Wherever a method is named below, the value is a machine-learned estimate of what it would give, not a calculation or measurement. Some random noise has been added.

In the case of the Co_Ge substitutional defect next to Co on the Si sublattice in SiGe, ordered as zinc blende (the real alloy is random) (remark: all defects neutral), the pair binding energy from estimated HSE06 is 0.5 eV.
Evaluating the binding energy (separated minus paired, all defects neutral) for Cr occupying one Si site paired with the As-on-Si substitution at nearest-neighbour distance in SiGe, ordered as zinc blende (the real alloy is random) with estimated HSE06 gives 1.6 eV.
This section concerns an extra O atom between lattice sites bound to the dopant-decorated vacancy ZnV in Si, whose interstitial binding energy (relative to the existing neutral cluster and a distant neutral interstitial, positive if bound) in estimated HSE06 is about 2.3 eV.
In the estimated HSE06 description of the nearest-neighbour configuration of Hf at a site normally held by Si and Ba occupying one Si site in SiGe (F-43m), the pair dissociation energy (energy needed to split the neutral pair into isolated neutral defects) is about 1.1 eV.
Entry for Si (Fd-3m) containing substitutional Mn and one Pd atom in an interstitial position as nearest neighbours (remark: all defects neutral): estimated HSE06 defect-pair binding energy = 1.5 eV.
What does estimated HSE06 give for the defect-pair binding energy of Si with the S-on-Si substitution sitting right next to interstitial Sc (remark: all defects neutral)? 1.3 eV.
If estimated HSE06 is used for an interstitial Nb atom and one Re atom in place of a host Ge atom side by side in SiGe, ordered as zinc blende (the real alloy is random), the resulting association energy (energy released on pairing, with all species neutral) is about 2.3 eV.
The complex binding energy (sum of the two neutral formation energies minus that of the neutral pair) that estimated HSE06 assigns to SiGe, ordered as zinc blende (the real alloy is random) with a single Mn interstitial sitting right next to the Pd-on-Ge substitution is about 1.78 eV.
Using estimated HSE06, we find that the trapping energy (energy released when the neutral cluster binds one more neutral interstitial) for silicon containing an extra B atom between lattice sites attached to a complex of one vacancy and two B on adjoining lattice sites is 5.38 eV.
Note that the estimated HSE06 interstitial detachment energy (cost of moving the added interstitial far from the cluster, all species neutral) for the complex formed when an interstitial F atom joins the dopant-decorated vacancy Ga3V in germanium is 3.3 eV.
Applied to a complex of one vacancy and three P and one Ga on adjoining lattice sites in Si (Fd-3m), estimated HSE06 gives the total association energy (energy released when the vacancy and all dopants come together, all species neutral) as about 6.5 eV.
The association energy (energy released on pairing, with all species neutral) for the nearest-neighbour configuration of a single Ca atom replacing Ge and Ti substituting for Ge in Ge, according to estimated HSE06, is 2.0 eV.
For the attachment energy (one extra neutral interstitial joining a neutral cluster, positive if bound) of interstitial Na trapped by the dopant-decorated vacancy P3V in Si (Fd-3m), estimated HSE06 yields 2.89 eV.
